compound  method  remark  work of separation per unit area [J/m2]
Fm-3m LaSe(100) on P4/nmm AgLaOS(001), fit 3  ML-r²SCAN+rVV10  this method failed a lab check  1.59
ZnIn₂Se₄ (100)/CdTe (110) interface  ML-r²SCAN+rVV10  this method failed a lab check  0.42
cubic BN (100)/KPrS₂ (10-14) interface  ML-r²SCAN+rVV10  this method failed a lab check  0.96
Fm-3m TiN(100) on R-3m KDyS2(10-14)  ML-r²SCAN+rVV10  this method failed a lab check  0.71
MgB₂ (10-11)/InAs (110) interface  ML-r²SCAN+rVV10  this method failed a lab check  1.25
I41/amd ZrSiO4(110) on P63/mmc GaSe(0001)  ML-r²SCAN+rVV10  this method failed a lab check  0.24
AcH₂ (110)/RuGa₂ (010) interface  ML-r²SCAN+rVV10  this method failed a lab check  2.09
Cmc21 K2Se3(100) on Fm-3m Na2Te(111)  ML-r²SCAN+rVV10  this method failed a lab check  0.26
NaYS₂ (0001)/ThO₂ (110) interface  ML-r²SCAN+rVV10  this method failed a lab check  0.99
SiC (110) [F-43m]/LaSb₅O₁₂ (10-14) interface  ML-r²SCAN+rVV10  this method failed a lab check  2.23
FeNi₃ (110)/Pt₃Ge₂ (100) interface  ML-r²SCAN+rVV10  this method failed a lab check  3.94
V₃B₂ (100)/AlAs (110) interface  ML-r²SCAN+rVV10  this method failed a lab check  2.94